Estimated by a model fitted to DFT

Within surrogate HSE06, the nearest-neighbour configuration of the Nb_Hf substitutional defect and one Ta atom in place of a host Hf atom in monoclinic HfO2 (remark: shallow levels aren't counted) is found to have a E_C − ε(+2/+1) of 2.14 eV.